Estimated by a model fitted to DFT

ML-HSE06 run on wurtzite aluminum nitride, interstitial Co atom neighboring substitutional Y on the Al site (Co_i–Y_Al) (remark: shallow levels aren't counted) finished: transition level above valence band (+3/+2) = 0.19 eV
estimated HSE06 run on rutile SnO2 (P42/mnm), Be on Sn's site next to Ta on Sn's site (remark: shallow levels aren't counted) finished: transition level above valence band (+2/+1) = 0.14 eV